Approximate values from a learned model for materials that may not exist (not calculations).

CaMg2Al2N4 (Cm) by ML-DFT (r2SCAN) => hole effective mass m_p* 1.60 m0
VFe₂Cu₂As₃O₁₂ (P1̄, no. 2) by ML-r2SCAN+U and HSE06 => high-frequency dielectric constant ε_∞ 4.14
(0001)-oriented CaLa₃O₂N₂ surface (R3̄m, no. 166) by ML-DFT (r2SCAN) => vacuum work function 3.14 eV
Fe₆Co₃P₆IrRu₂ (R3m, no. 160) by ML-DFT (r2SCAN) => Drude plasma energy ħΩ_p 2.36 eV
Na₀.₅K₀.₅TaO₃/SrSn₀.₇₅Hf₀.₂₅O₃ heterojunction on a (001) Sr₀.₅Pb₀.₅Zr₀.₂₅Sn₀.₇₅O₃ substrate by an ML model of a dielectric-dependent hybrid with spin–orbit coupling (remark: this method failed a lab check) => barrier height for holes going from the first layer to the second layer 0.55 eV
CuInTeS (Cc, no. 9) by ML-r2SCAN+rVV10 => hole effective mass m_p* 0.61 m0
Cu₂MgSiS₄ (Pmn2₁, no. 31), migration of the copper vacancy, ion charge: 1, path: the easiest by ML-HSE06 on a learned potential's paths => migration energy 0.84 eV
MgYO(LaO3) (P-6m2) by ML-DFT (r2SCAN) => predicted E_gap 3.29 eV